Neural-network predictions for real and hypothetical materials (not calculations):

We ran ML-r²SCAN+rVV10 on cubic NaF(100) on top of monoclinic HfS3(001) (remark: this method failed a lab check) and found that its work of separation is 0.24 J/m².